Estimates, from a fitted model

compound | ML-estimated static permittivity
La2Eu3Te4S2 = 15.2
Ba2Ag3AsS6 = 11.7
LiTaZnTe4 = 11.0
Ba2CaGe2O7 = 10.3
NaH5SN4 = 5.1
monoclinic LiSmO2 (P2_1/c) = 19.1
Al0.9Ga0.1P = 9.9
LiBrO3 = 6.6